These calculated values have been blurred a little, so none is exact.

Note that the approximate r²SCAN E(d = 3.32 Å) − E(nearest pair) for q = 0 (lowest found) for the aluminum-fluorine pair (AlSi–FO) in zircon-type ZrSiO₄ is 0.79 eV.
System: P on S's site next to Ti on Mo's site in 2H-MoS2 (P63/mmc) (remark: P_S–Ti_Mo(-3) may not be converged); functional: approximate r²SCAN; E(d = 3.98 Å) − E(nearest pair) for q = -3 (lowest found): about -0.5 eV.
The value we adopt for the approximate r²SCAN E(d = 5.23 Å) − E(nearest pair) for q = 0 (lowest found) of the hafnium-nitrogen pair (HfY–NO) in bixbyite Y₂O₃ is 0.4 eV.
The E(d = 4.63 Å) − E(nearest pair) for q = -2 (lowest found) obtained with approximate r²SCAN for the aluminum-nitrogen pair (AlZr–NO) in monoclinic ZrO₂ (P2₁/c, monoclinic) is about -0.2 eV.
